Estimated by a model fitted to DFT

ThTe(100)/MnPt(101) by ML-estimated r²SCAN+rVV10 -> work of separation 3.34 J/m²
Nb(110)/SnS2(0001) by ML-estimated r²SCAN+rVV10 (remark: this method failed a lab check: work of separation) -> work of separation 3.5 J/m²
TiSe2(0001)/BaSiO3(001) by ML-estimated r²SCAN+rVV10 (remark: this method failed a lab check: work of separation) -> work of separation 0.32 J/m²
P4/mmm CoPt(100) on Pm-3n Nb3Sn(111) by ML-estimated r²SCAN+rVV10 -> work of separation 4.8 J/m²
SrPd2(110)/HfSe2(0001) by ML-estimated r²SCAN+rVV10 (remark: this method failed a lab check: work of separation) -> work of separation 1.22 J/m²
ZrGe2(010)/TiS3(101) by ML-estimated r²SCAN+rVV10 (remark: this method failed a lab check: work of separation) -> work of separation 2.01 J/m²
WTe2(001)/Sc2S3(001) by ML-estimated r²SCAN+rVV10 (remark: this method failed a lab check: work of separation) -> work of separation 0.37 J/m²
WN(0001)/BaMg2Sb2(0001) by ML-estimated r²SCAN+rVV10 (remark: this method failed a lab check: work of separation) -> work of separation 2.39 J/m²
Ti5Te4(110)/CaS(100) by ML-estimated r²SCAN+rVV10 (remark: this method failed a lab check: work of separation) -> work of separation 0.37 J/m²
TiAl3(112)/Cu3Au(110) by ML-estimated r²SCAN+rVV10 -> work of separation 2.88 J/m²
TiB(001)/CuSe2(101) by ML-estimated r²SCAN+rVV10 -> work of separation 3.9 J/m²
Rh(111)/Li2AgSb(110) by ML-estimated r²SCAN+rVV10 (remark: this method failed a lab check: work of separation) -> work of separation 2.63 J/m²
Re(0001) on TaN(10−11) (ε-TaN structure) by ML-estimated r²SCAN+rVV10 (remark: this method has passed no lab check, and failed one on pairs that react) -> work of separation 3.81 J/m²
Pm-3m ScPd3(111) on P-3m1 SnS2(0001) by ML-estimated r²SCAN+rVV10 (remark: this method failed a lab check: work of separation) -> work of separation 1.46 J/m²
CuPd(110) in contact with TiAl-terminated antiperovskite-structured Ti3AlN(111) by ML-estimated r²SCAN+rVV10 (remark: this method has passed no lab check, and failed one on pairs that react) -> work of separation 4.42 J/m²
Bi3Se4(0001)/Ca2AsI(0001) by ML-estimated r²SCAN+rVV10 (remark: this method failed a lab check: work of separation) -> work of separation 0.17 J/m²
Pm-3m PrHg(100) on F-43m CdS(100) by ML-estimated r²SCAN+rVV10 (remark: this method failed a lab check: work of separation) -> work of separation 2.52 J/m²
Ni3B(010)/MgAu(100) by ML-estimated r²SCAN+rVV10 -> work of separation 3.33 J/m²
Cu3Al(100)/Co2AlSi2(11-20) by ML-estimated r²SCAN+rVV10 -> work of separation 3.01 J/m²
P4/mbm Nb3Si2(100) on I4/m Ta4N5(001) by ML-estimated r²SCAN+rVV10 -> work of separation 3.35 J/m²
TiAl3(101)/BaSiO3(001) by ML-estimated r²SCAN+rVV10 (remark: this method failed a lab check: work of separation) -> work of separation 1.31 J/m²
Fd-3m YNi2(100) on I4/mcm Ta2Si(101) by ML-estimated r²SCAN+rVV10 -> work of separation 3.85 J/m²
Mg(0001) in contact with X2 oxyorthosilicate-structured Y2SiO5(001) by ML-estimated r²SCAN+rVV10 (remark: this method failed a lab check: a work of adhesion's change between two substrates) -> work of separation 0.8 J/m²
Fd-3m YPt2(111) on R-3c Al2O3(0001) by ML-estimated r²SCAN+rVV10 (remark: this method failed a lab check: work of separation) -> work of separation 2.74 J/m²
CuAu3(111)/Ho(0001) by ML-estimated r²SCAN+rVV10 -> work of separation 3.33 J/m²
P4/mmm TiAlN2(001) [rock salt (100)] on R-3m KYS2(10-14) by ML-estimated r²SCAN+rVV10 (remark: this method failed a lab check: work of separation) -> work of separation 0.87 J/m²
I4/m Nb5Se4(110) on P6/mmm SrPd5(10-10) by ML-estimated r²SCAN+rVV10 -> work of separation 2.24 J/m²
P-3m1 Ti2O(0001) on I4/mcm TiSb2(112) by ML-estimated r²SCAN+rVV10 -> work of separation 3.27 J/m²
Au(001) in contact with rock salt-structured HfN(001) by ML-estimated r²SCAN+rVV10 (remark: this method has passed no lab check, and failed one on pairs that react) -> work of separation 2.82 J/m²
Pm-3n Nb3Pt(111) on Immm Rb2PtS2(011) by ML-estimated r²SCAN+rVV10 (remark: this method failed a lab check: work of separation) -> work of separation 1.37 J/m²
α-W(110)/BaS(100) by ML-estimated r²SCAN+rVV10 (remark: this method failed a lab check: work of separation) -> work of separation 1.19 J/m²
Au(110)/NbGa3(101) by ML-estimated r²SCAN+rVV10 -> work of separation 2.73 J/m²